Surrogate-model predictions

W diffusing interstitially in rutile GeO$_{2}$ (q = 0) was studied in ML-predicted r2SCAN, where its migration barrier equals 1.89 eV.

Migration of the Re$_{Ti}$–V$_{Ti}$ pair in C54 TiSi$_{2}$ was studied in ML-estimated r2SCAN, where its migration barrier equals 4.87 eV.

Within ML-r2SCAN, Mo migration by the interstitial mechanism in TiO2 [P42/mnm] (rutile, charge +6) is found to have a migration barrier of 1.31 eV.

Migration of the Zr$_{C}$–V$_{C}$ pair in diamond-cubic C (q = 0) was studied in estimated HSE06, where its migration barrier equals 9.5 eV.

Cr diffusing interstitially in wurtzite GaN (q = 0) was studied in ML-estimated r2SCAN, where its migration barrier equals 1.57 eV.

Within ML-r2SCAN, Ru diffusing interstitially in θ-Al$_{2}$O$_{3}$ (q = +4) is found to have a migration barrier of 1.96 eV.

Within ML-predicted r2SCAN, Pd diffusing interstitially in zinc-blende ZnS (q = 0) is found to have a migration barrier of 0.64 eV.

Migration of the Cu$_{In}$–V$_{In}$ pair in zinc-blende InP (q = -5) was studied in ML-estimated HSE06, where its migration barrier equals 1.81 eV.

Migration of the C$_{Ga}$–V$_{Ga}$ pair in zinc-blende GaSb (q = -2) was studied in ML-predicted r2SCAN, where its migration barrier equals 2.21 eV.

Within ML-predicted r2SCAN, Co diffusing interstitially in orthorhombic YF$_{3}$ (q = 0) is found to have a migration barrier of 0.72 eV.

Within estimated HSE06, migration of the As$_{La}$–V$_{La}$ pair in hexagonal La$_{2}$O$_{3}$ (q = -1) is found to have a migration barrier of 2.28 eV.

Within ML-estimated HSE06, Cr migration by the interstitial mechanism in LaAlO3 [R-3c] (rhombohedral, charge 0) is found to have a migration barrier of 1.52 eV.

Within ML-predicted r2SCAN, migration of the S$_{O}$–V$_{O}$ pair in zircon-type HfSiO$_{4}$ (q = +1) is found to have a migration barrier of 3.36 eV.

Re diffusing interstitially in ordered crystalline InGaZnO$_{4}$ (q = +2) was studied in ML-predicted r2SCAN, where its migration barrier equals 1.08 eV.

Migration of the Mg$_{C}$–V$_{C}$ pair in 3C-SiC (q = +2) was studied in surrogate r2SCAN, where its migration barrier equals 4.61 eV.

Within surrogate r2SCAN, Nb diffusing interstitially in zinc-blende AlAs (q = +1) is found to have a migration barrier of 1.7 eV.

C migration by the interstitial mechanism in BeO [P63mc] (wurtzite, charge +2) was studied in ML-estimated r2SCAN, where its migration barrier equals 1.71 eV.

Fe diffusing interstitially in rhombohedral LiTaO$_{3}$ (q = +2) was studied in surrogate r2SCAN, where its migration barrier equals 1.79 eV.

Within surrogate r2SCAN, migration of the Lu$_{Hf}$–V$_{Hf}$ pair in monoclinic HfO$_{2}$ (q = -5) is found to have a migration barrier of 2.82 eV.

Fe diffusing interstitially in orthorhombic Si$_{2}$N$_{2}$O (q = +3) was studied in surrogate r2SCAN, where its migration barrier equals 0.75 eV.

Within surrogate r2SCAN, migration of the As$_{O}$–V$_{O}$ pair in monoclinic ZrO$_{2}$ (q = -1) is found to have a migration barrier of 2.86 eV.

Migration of the O$_{Co}$–V$_{Co}$ pair in hcp Co was studied in ML-r2SCAN, where its migration barrier equals 0.76 eV.

Within ML-predicted r2SCAN, H diffusing interstitially in wurtzite ZnO (q = -1) is found to have a migration barrier of 1.04 eV.

Sn migration by the interstitial mechanism in ZnTe [F-43m] (zinc-blende, charge +1) was studied in estimated r2SCAN, where its migration barrier equals 0.88 eV.

Migration of the As$_{O}$–V$_{O}$ pair in tetragonal SrTiO$_{3}$ (q = +1) was studied in ML-estimated r2SCAN, where its migration barrier equals 1.35 eV.

Migration of the Lu$_{B}$–V$_{B}$ pair in zinc-blende BAs (q = -1) was studied in ML-predicted r2SCAN, where its migration barrier equals 3.85 eV.

Within ML-estimated HSE06, La diffusing interstitially in tetragonal SnO (q = +3) is found to have a migration barrier of 1.15 eV.

Within surrogate HSE06, migration of the S$_{O}$–V$_{O}$ pair in rutile SnO$_{2}$ (q = 0) is found to have a migration barrier of 3.16 eV.

Within surrogate HSE06, Se diffusing interstitially in bixbyite In$_{2}$O$_{3}$ (q = -2) is found to have a migration barrier of 1.65 eV.

Within ML-predicted r2SCAN, F diffusing interstitially in zinc-blende GaP (q = +1) is found to have a migration barrier of 1.45 eV.

Ge migration by the vacancy mechanism in Ir [Fm-3m] (fcc, on Ir's site, paired with a vacancy of Ir) was studied in ML-estimated r2SCAN, where its migration barrier equals 2.12 eV.

Migration of the Ge$_{B}$–V$_{B}$ pair in zinc-blende BN (q = -2) was studied in ML-predicted r2SCAN, where its migration barrier equals 3.63 eV.